Output of a DFT surrogate for real and hypothetical materials (not calculations):

1. Pr2MgNiO6 (space group P21/m): ML-DFT (r2SCAN) electron band mass 1.3 m_e
2. K4Ge2TeWO12 (space group Amm2): ML-DFT (r2SCAN) electron band mass 0.7 m_e
3. SrAg2ZrO4 (space group R32): ML-r²SCAN+rVV10 electron band mass 0.7 m_e
4. Cd5P2I4 (space group C2/m): ML-r²SCAN+rVV10 electron band mass 0.20 m_e